Estimates for ideal, clean interfaces

formula & functional & work of separation (WoS) [J/m^2] \\
\hline
Cmcm InI(010) on P63mc AlN(10-10) & surrogate r²SCAN+rVV10 & 0.9 \\